| compound | space group | case | functional | remark | result |
|---|---|---|---|---|---|
| Li3La2Zr15In20 | I-4m2 | - | ML-r2SCAN+rVV10 | - | resistivity × MFP, worst axis 66 ×10⁻¹⁶ Ω m² |
| LiAs4Te7 | P-3m1 | - | ML-r2SCAN+rVV10 | - | volumetric mass density 6.14 g/cc |
| Sr3MnO4 | Cmmm | - | ML-r2SCAN+U | - | magnon bandwidth 1.22 meV |
| Au10Al3Ge3 | P-62m | - | ML-r²SCAN | - | P-wave velocity VP 3.27 km s⁻¹ |
| Zr2Sc3RuSn2 | P4/mmm | - | ML-r²SCAN | - | crystal binding energy relative to isolated atoms 5.16 eV per atom |
| Ac2SbH2I | P-3m1 | - | ML-r2SCAN shifted to the HSE06 gap | - | RI at 589 nm 3.47 |
| Y2ZrO5 | P21/c | - | ML-r²SCAN | - | E-modulus 184 GPa |
| CaScGa4Ni4Ge3 | I-4m2 | - | ML-r²SCAN | - | RMS Fermi velocity 4.78 ×10⁵ m/s |
| CaAgSi2 | Pnma | - | ML-r²SCAN | - | intensity reflection coefficient at 550 nm 41.5 % |
| Cu2MgSiSeS3 | Pmn2_1 | - | ML-r²SCAN | - | predicted slope of Eg versus the natural logarithm of volume -5.31 eV |
| BaCuAgAs2 | I-4m2 | - | ML-r²SCAN | - | intensity reflection coefficient at 633 nm 43.3 % |
| ZrVAl4 | P6/mmm | - | ML-r²SCAN | - | imaginary part of the dielectric constant due to interband transitions at 0.75 eV 36.2 |
| MoNiMn | P21/m | - | ML-r²SCAN | - | imaginary part of the dielectric constant due to interband transitions at 1.25 eV 43.4 |
| Be4TeS3 | P-43m | F(S) center, growth conditions most conducive to defect formation | ML-r2SCAN+rVV10 with HSE06 band edges | further charges may be stable | defect formation energy at the valence band maximum (q = +1) 0.06 eV |
| Mn20Be20AlSi19 | P4 | - | ML-r²SCAN | - | E-modulus 346 GPa |
| Ba2Li2HfSe5 | C2/m | - | ML-r2SCAN with spin–orbit coupling | - | conduction-band spin-splitting coefficient α 0.0000 eV Å |
| Ca5TaN5 | C2/c | - | ML-r2SCAN with spin–orbit coupling | - | conduction-band spin splitting 0.0 meV |
| NiThP2O8 | R3 | - | ML-r2SCAN shifted to the HSE06 gap | - | energy at which direct absorption first reaches 1 per micrometre 5.68 eV |
| CuHgCl4 | P3 | - | ML-r2SCAN+rVV10 | - | universal anisotropy 1.69 |
| Cs3La2BiSe6 | C2/m | - | ML-r²SCAN | - | r2SCAN Eg w/o SOC 2.79 eV |
| Au5Ga3 | Cmmm | - | ML-r²SCAN | - | volume-normalized absorption cross section of a small nanosphere in water (700–1350 nm) 2.33 μm²/μm³ |
| Sr8Mg7BeSn16Ge8 | Cm | - | ML-r²SCAN | - | intensity reflection coefficient at 450 nm 54.2 % |
| Y6Ge2AlS3 | C2/m | - | ML-r²SCAN | probably metallic, and in good metals electrons carry most of the heat | minimum lattice thermal conductivity 0.775 W/(m K) |
| Al7Cr7GaBiO24 | P2_1 | - | ML-r²SCAN | - | magnetic energy difference ΔE = E_other − EFM (lowest-energy other order) -11 meV per magnetic atom |